Machine-learning estimates for possibly hypothetical materials

amorphous La38Si33Ta29 oxynitride with 40% N / ML-HSE06 (remark: a learned potential made the glass) / estimated Eg (with band tails) 3.71 eV
silicon tantalum titanium oxynitride glass (Ta/(Si+Ta+Ti) = 0.23, Ti/(Si+Ta+Ti) = 0.18, N/(N+O) = 0.07) / ML-HSE06 (remark: a learned potential made the glass) / estimated Eg (with band tails) 3.93 eV
silicon lanthanum scandium oxynitride glass (La/(Si+La+Sc) = 0.35, Sc/(Si+La+Sc) = 0.04, N/(N+O) = 0.22) / ML-r2SCAN (remark: a learned potential made the glass) / estimated Eg (with band tails) 3.47 eV
amorphous Si95Al5 oxynitride with 27% N / ML-HSE06 (remark: a learned potential made the glass) / estimated Eg (with band tails) 4.85 eV
amorphous Si75Y11Al10Sc4 oxide / ML-r2SCAN (remark: a learned potential made the glass) / estimated Eg (with band tails) 4.72 eV
Ga₀.₀₆Ge₀.₀₅As₀.₃₃Se₀.₁₉S₀.₃₇ glass / ML-r2SCAN+D3 (remark: a learned potential made the glass) / estimated Eg excluding tail states 1.81 eV
Si₀.₈₈Y₀.₁₂O₁.₉₄ glass / ML-r2SCAN (remark: a learned potential made the glass) / estimated Eg (with band tails) 4.96 eV
amorphous As25Si13Ge9Se53 / ML-r2SCAN+D3 (remark: a learned potential made the glass) / estimated Eg excluding tail states 1.79 eV